# Machine-learning estimates (not first-principles results)

Within ML-HSE06, a (0001) slab of rhombohedral Gd6SO12 in R-3, #148 (from the bulk band edges) is found to have an IP of 6.63 eV.

Within ML-HSE06, a (110) slab of orthorhombic Cs2MnTe2 in Ibam, #72 (from the bulk band edges) is found to have an IP of 3.21 eV.

Within ML-HSE06, a (110) slab of monoclinic SrCaPb3O8 in C2/m, #12 (from the bulk band edges) is found to have an IP of 6.95 eV.

Within ML-r2SCAN, a (111) slab of triclinic Ga7LaAs8 in P1, #1 (from the bulk band edges) is found to have an IP of 4.66 eV.

Within ML-HSE06, a (100) slab of monoclinic Ba2Ag8ClF11 in P2_1, #4 (from the bulk band edges) is found to have an IP of 6.54 eV.

A (13-1) slab of monoclinic Cs4RuO5 in C2, #5 (from the bulk band edges) was studied in ML-r2SCAN, where its IP equals 2.45 eV.

Within ML-r2SCAN, a (0001) slab of trigonal FrLiCdO2 in P-3, #147 (from the bulk band edges) is found to have an IP of 2.82 eV.

Within ML-r2SCAN, the (013) surface of HgSnS3 in P21/m (from the bulk band edges) is found to have an IP of 6.24 eV.

A (120) slab of orthorhombic nickel niobate in Pbcn, #60 (from the bulk band edges) was studied in ML-HSE06, where its IP equals 8.13 eV.

A (101) slab of tetragonal rubidium hexaiodotellurate in P4/mnc, #128 (from the bulk band edges) was studied in ML-r2SCAN+rVV10, where its IP equals 6.00 eV.

A (10-11) slab of rhombohedral La3LuO6 in R-3, #148 (from the bulk band edges) was studied in ML-HSE06, where its IP equals 5.19 eV.

Within ML-r2SCAN, the (301) surface of Pb3S2F2 in I213 (from the bulk band edges) is found to have an IP of 5.22 eV.

The (001) surface of Zn2SiO4 in Pnma (from the bulk band edges) was studied in ML-HSE06, where its IP equals 8.55 eV.

Within ML-r2SCAN, the (0001) surface of SiS2 in P6222 (from the bulk band edges) is found to have an IP of 6.60 eV.

Within ML-r2SCAN, a (311) slab of cubic tungsten dinitride in Fd-3m, #227 (from the bulk band edges) is found to have an IP of 5.84 eV.

The (101) surface of Cs2AgSb in Cmcm (from the bulk band edges) was studied in ML-r2SCAN+rVV10, where its IP equals 2.61 eV.